(10-11) Ag<sub>2</sub>Cr<sub>3</sub>V<sub>3</sub> surface [R32]
functional: ML-r²SCAN
adsorption energy of H by r2SCAN: -0.8 eV

(110) O<sub>2</sub>Se surface [P4<sub>2</sub>/mnm]
functional: ML-RPBE
adsorption energy of Cl by RPBE: 0.9 eV

(110) Cu<sub>2</sub>Pt surface [I4/mmm]
functional: an ML model of the study of adsorption in HSE06+D4 (starting from r2SCAN's structures)
adsorption energy of O by HSE06+D4: 1.2 eV

(20-21) Hg<sub>3</sub>In<sub>2</sub>LaMg<sub>2</sub>Zr<sub>5</sub> surface [P6/mmm]
functional: ML-r²SCAN
adsorption energy of H by r2SCAN: -1.1 eV